ML estimates for known or invented materials (not simulated directly)

Crystal  Space group  Case  Method  Remark  Result
junction between GaAs$_{0.9375}$Sb$_{0.0625}$ and GaAs, pseudomorphic on AlAs$_{0.75}$Sb$_{0.25}$(001)  -  -  ML-HSE06+SOC  this method failed a lab check  conduction band offset E$_{c}$(GaAs) − E$_{c}$(GaAs$_{0.9375}$Sb$_{0.0625}$) 0.05 eV
trigonal Np$_{2}$AsON  P3m1  (11-20) facet  ML-r²SCAN+rVV10  -  work function 3.34 eV
Ti5Rh6Sn  Pmc21  -  ML-DFT-r2SCAN  -  ħω_p 2.14 eV
Tm (0001) [P6$_{3}$/mmc] on a Ba$_{5}$Sb$_{4}$ (100) [Cmce] substrate  -  -  ML-r²SCAN+rVV10  this method failed a lab check  work of interfacial separation 1.72 J/m²
Cu$_{3}$Au deposited on SiO$_{2}$  -  -  ML-DFT-r2SCAN  a learned potential made the glass  ideal work of separation with unrelaxed surfaces 0.32 J/m²
Nb3Co on amorphous HfO2  -  -  ML-DFT-r2SCAN  a learned potential made the glass; this method failed a lab check  eWF 3.76 eV
film of Ti (0001) on ZrO2-terminated BaZrO$_{3}$ (001) (cubic perovskite type)  -  -  ML-r²SCAN+rVV10  this method failed a lab check  work of separation (WoS) 2.11 J/m²
orthorhombic discandium trisulfide (Sc$_{2}$S$_{3}$)  Fdd2  -  ML-r²SCAN+rVV10  -  hole effective mass m$_{h}$* 0.79 m₀
melt-quenched amorphous Si-Sc-O-N (cation ratio Si:Sc = 96:4, N/(N+O) = 0.33)  -  -  ML-DFT-r2SCAN  a learned potential made the glass  predicted energy gap including band tails 3.31 eV
orthorhombic SrW$_{5}$Si$_{3}$  Pmma  -  ML-DFT-r2SCAN  -  G 91 GPa
hexagonal K$_{16}$Ag$_{7}$AuBr$_{32}$  P6$_{3}$mc  -  ML-r²SCAN+rVV10  -  hole effective mass m$_{h}$* 6.5 m₀
In0.6875Ga0.3125As0.5625P0.4375/Hg0.4375Mg0.5625S0.1875Se0.8125 on GaAs(001)  -  -  ML-HSE06+SOC  this method failed a lab check  conduction band offset E$_{c}$(Hg$_{0.4375}$Mg$_{0.5625}$S$_{0.1875}$Se$_{0.8125}$) − E$_{c}$(In$_{0.6875}$Ga$_{0.3125}$As$_{0.5625}$P$_{0.4375}$) -0.22 eV